Predictions of a model fitted to DFT for possibly hypothetical materials (not first-principles results).

We ran ML-r2SCAN on H-doped Au at 650 K and found that its free energy change per solute atom on segregation from the bulk to grain boundaries is -0.13 eV.
When Ir-doped Al at 500 K is calculated with ML-r2SCAN, the free energy change per solute atom on segregation from the bulk to grain boundaries is -0.63 eV.
We ran ML-r2SCAN on Sr-doped Ti at 450 K and found that its free energy change per solute atom on segregation from the bulk to grain boundaries is -0.51 eV.
We ran ML-r2SCAN on Sc-doped Au at 700 K and found that its free energy change per solute atom on segregation from the bulk to grain boundaries is -0.15 eV.
When Be-doped Al at 650 K is calculated with ML-r2SCAN, the free energy change per solute atom on segregation from the bulk to grain boundaries is -0.37 eV.
When F-doped Au at 400 K is calculated with ML-r2SCAN, the free energy change per solute atom on segregation from the bulk to grain boundaries is -0.50 eV.
When Ca in Ru at 450 K is calculated with ML-r2SCAN, the free energy change per solute atom on segregation from the bulk to grain boundaries is -1.19 eV.
When Au-doped Cu at 500 K is calculated with ML-r2SCAN, the free energy change per solute atom on segregation from the bulk to grain boundaries is -0.33 eV.
When Ge-doped Ni at 800 K is calculated with ML-r2SCAN, the free energy change per solute atom on segregation from the bulk to grain boundaries is -0.36 eV.
We ran ML-r2SCAN on O-doped Cu at 500 K and found that its free energy change per solute atom on segregation from the bulk to grain boundaries is -0.87 eV.
We ran ML-r2SCAN on As-doped Al at 650 K and found that its free energy change per solute atom on segregation from the bulk to grain boundaries is -0.48 eV.
We ran ML-r2SCAN on Mg in Cu at 600 K and found that its free energy change per solute atom on segregation from the bulk to grain boundaries is -0.46 eV.
When Pd-doped Ta at 650 K is calculated with ML-r2SCAN, the free energy change per solute atom on segregation from the bulk to grain boundaries is -0.53 eV.
We ran ML-r2SCAN on In-doped Au at 850 K and found that its free energy change per solute atom on segregation from the bulk to grain boundaries is -0.24 eV.
When Cl in Al at 550 K is calculated with ML-r2SCAN, the free energy change per solute atom on segregation from the bulk to grain boundaries is -1.41 eV.
We ran ML-r2SCAN on Y-doped Cu at 400 K and found that its free energy change per solute atom on segregation from the bulk to grain boundaries is -1.47 eV.
When Br-doped Ni at 850 K is calculated with ML-r2SCAN, the free energy change per solute atom on segregation from the bulk to grain boundaries is -1.23 eV.
We ran ML-r2SCAN on Cd in Ta at 850 K and found that its free energy change per solute atom on segregation from the bulk to grain boundaries is -0.41 eV.
When Cr in Cu at 400 K is calculated with ML-r2SCAN, the free energy change per solute atom on segregation from the bulk to grain boundaries is -0.32 eV.
We ran ML-r2SCAN on Ga-doped Ag at 400 K and found that its free energy change per solute atom on segregation from the bulk to grain boundaries is -0.18 eV.
When Sn in Al at 750 K is calculated with ML-r2SCAN, the free energy change per solute atom on segregation from the bulk to grain boundaries is -0.65 eV.
We ran ML-r2SCAN on F-doped Ta at 600 K and found that its free energy change per solute atom on segregation from the bulk to grain boundaries is -1.43 eV.
When H-doped Ta at 550 K is calculated with ML-r2SCAN, the free energy change per solute atom on segregation from the bulk to grain boundaries is -0.62 eV.
We ran ML-r2SCAN on O-doped Mo at 500 K and found that its free energy change per solute atom on segregation from the bulk to grain boundaries is -2.69 eV.